Compound  Method  Interface energy [J/m²]
barium–aluminum nitride (101̄0) interface  ML-DFT-r2SCAN  1.61
Zr₂Ga–indium phosphide (110) interface  ML-DFT-r2SCAN  -0.68
Ir on AlP(001)  ML-DFT-r2SCAN  0.57
tungsten disilicide–Cd₂SeTe(001) interface  ML-DFT-r2SCAN  2.00
HfRh₃–H-terminated diamond(001) interface  ML-DFT-r2SCAN  2.19
ruthenium diboride–silicon(001) interface  ML-DFT-r2SCAN  1.20
Nb₃Os–Cd₂SeTe(001) interface  ML-DFT-r2SCAN  0.72
YGa–SiGe(001) interface  ML-DFT-r2SCAN  -0.15
Sc₅Pb₃–silicon(110) interface  ML-DFT-r2SCAN  0.01
ruthenium dioxide–gallium nitride (101̄0) interface  ML-DFT-r2SCAN  0.25
thallium–gallium phosphide (110) interface  ML-DFT-r2SCAN  0.86
LaPt₂–gallium antimonide (001) interface  ML-DFT-r2SCAN  0.09
Ti₃Cu₄–gallium phosphide (110) interface  ML-DFT-r2SCAN  -0.43
calcium–AlGaN₂(0001̄) interface  ML-DFT-r2SCAN  -0.05
ZrAg–In₂AsP(001) interface  ML-DFT-r2SCAN  -0.99
PdIn–β-Ga₂O₃(001) interface  ML-DFT-r2SCAN  1.38
NbRh–Ga₂AsP(110) interface  ML-DFT-r2SCAN  0.46
ScRh₃–boron phosphide (110) interface  ML-DFT-r2SCAN  0.57
Nb3Ga on ZnS(001)  ML-DFT-r2SCAN  0.32
PtGa₂–aluminum nitride (0001̄) interface  ML-DFT-r2SCAN  1.88
YGa on ZnO(10-10)  ML-DFT-r2SCAN  -3.06
zirconium trialuminide–Cd₂SeTe(001) interface  ML-DFT-r2SCAN  0.65
Hf on 3C-SiC(110)  ML-DFT-r2SCAN  0.55
ScAg–InAlP₂(001) interface  ML-DFT-r2SCAN  -1.07